# Properties predicted by machine learning for known or invented materials (not calculations)

Bi1 Br4 Gd3 O4 (Amm2) / ML-r²SCAN / static dielectric constant: 17
Na2Al2ZnGe3Se10 (P-1) / ML-r2SCAN+rVV10 and HSE06 / static dielectric constant: 10
Ti4C (C2/m), (001) surface / ML-r²SCAN / specific surface energy: 2.1 J/m^2
a-Nb0.7Ti0.3O2.35/GaN / ML-r2SCAN with hybrid band edges (remark: a learned potential made the glass; this method failed a lab check) / electron barrier height: 0.7 eV
glassy Ge20As23Sb31Se26 (at.%) / ML-r²SCAN (remark: a learned potential made the glass) / static relative permittivity: 25
TaW4N5 (I4/mmm), (112) surface / ML-r²SCAN / specific surface energy: 2.1 J/m^2
Fr2 Ga1 H6 Rb1 (P4/mmm) / ML-r²SCAN / ε_elec from r2SCAN: 3.3
Ca1 Cd3 O14 Ta4 (R-3m) / ML-HSE06 / predicted electronic band gap: 3.9 eV
Ag1 In1 Mg2 Se4 (I-42m), interchange of one In atom and one Mg atom, charge: 0 / ML-r²SCAN / formation energy of a pair of neighbouring anti-site defects: 0.3 eV
Au1 Cu2 In2 Pd1 Ti2 (P-4m2) / ML-r²SCAN / G-modulus: 36 GPa
iron (Im-3m), isolated Al impurity / ML-r²SCAN / dissolution energy from the elemental solute: -0.7 eV
Al1 Cd1 F6 Li1 (P6322) / ML-r2SCAN+rVV10 / hole mass: 5 m_e